According to ML-r²SCAN+rVV10, orthorhombic Ra$_3$Te$_2$Se [C222] has a predicted gap slope with log volume of 1.7 eV.